Machine-learning estimates, not calculations

3C-SiC in F-43m, Mg on Si's site next to interstitial N
functional: ML-estimated hybrid DFT (HSE06)
pairing energy for Fermi level at the conduction band minimum (isolated defects minus complex): 0.3 eV

m-HfO2, (V(O) + Cu(i)) complex
functional: estimated hybrid DFT (HSE06)
pairing energy for Fermi level in the middle of the gap (isolated defects minus complex): 0.26 eV

zinc-blende SiGe in F-43m, Ga on Si's site next to interstitial N, an ordered alloy
functional: estimated hybrid DFT (HSE06)
pairing energy for neutral pair from neutral constituents (isolated defects minus complex): 0.73 eV

zinc-blende InP in F-43m, Mo on In's site next to Na on In's site
functional: surrogate hybrid DFT (HSE06)
pairing energy for Mo(In)^{•} + Na(In)′′ -> (Mo(In)-Na(In))′ (isolated defects minus complex): 0.73 eV

α-GaN, (C(N) + N(i)) complex
functional: ML-predicted hybrid DFT (HSE06)
pairing energy for neutral pair from neutral constituents (isolated defects minus complex): 2.59 eV

diamond cubic Si in Fd-3m, interstitial Fe next to interstitial Li
functional: ML-estimated hybrid DFT (HSE06)
pairing energy for Fe(i)^{×} + Li(i)^{•} -> (Fe(i)-Li(i))^{•} (isolated defects minus complex): 0.17 eV

wurtzite ZnO, (Ag(Zn) + F(i)) complex
functional: estimated hybrid DFT (HSE06)
pairing energy for Ag(Zn)^{×} + F(i)^{×} -> (Ag(Zn)-F(i))^{×} (isolated defects minus complex): 0.75 eV

c-BN, (As(B) + W(B)) complex
functional: surrogate hybrid DFT (HSE06)
pairing energy for As(B)^{×} + W(B)′ + e⁻ -> (As(B)-W(B))′′ (isolated defects minus complex): 1.71 eV

α-Al2O3 in R-3c, (Re(Al) + Li(i)) complex
functional: ML-estimated hybrid DFT (HSE06)
pairing energy for Fermi level at the valence band maximum (isolated defects minus complex): -1.47 eV

wurtzite BeO, (Ge(Be) + V(Be)) complex
functional: estimated hybrid DFT (HSE06)
pairing energy for Ge(Be)^{••} + V(Be)′ -> (Ge(Be)-V(Be))^{•} (isolated defects minus complex): 1.76 eV

β-Ga2O3, (Be(Ga) + Mo(Ga)) complex
functional: ML-estimated hybrid DFT (HSE06)
pairing energy for Be(Ga)′ + Mo(Ga)^{••} -> (Be(Ga)-Mo(Ga))^{•} (isolated defects minus complex): 0.97 eV

cuprite (Cu2O), (Na(Cu) + Sc(Cu)) complex
functional: ML-estimated hybrid DFT (HSE06)
pairing energy for Na(Cu)^{×} + Sc(Cu)^{×} -> (Na(Cu)-Sc(Cu))^{×} (isolated defects minus complex): 0.13 eV

β-Si3N4, (Ca(Si) + Mg(Si)) complex
functional: ML-estimated hybrid DFT (HSE06)
pairing energy for Ca(Si)′ + Mg(Si)′′ -> (Ca(Si)-Mg(Si))′′′ (isolated defects minus complex): -0.55 eV

rutile SnO2, (Cr(i) + H(i)) complex
functional: surrogate hybrid DFT (HSE06)
pairing energy for Cr(i)^{••} + H(i)^{•} -> (Cr(i)-H(i))^{•••} (isolated defects minus complex): -0.46 eV

zinc-blende ZnSe in F-43m, interstitial Fe next to interstitial O
functional: ML-estimated hybrid DFT (HSE06)
pairing energy for Fermi level at the conduction band minimum (isolated defects minus complex): 0.33 eV

alpha-quartz SiO2 in P3_221, (C(i) + C(i)) complex
functional: surrogate hybrid DFT (HSE06)
pairing energy for C(i)′ + C(i)^{×} -> (C(i)-C(i))′ (isolated defects minus complex): 3.51 eV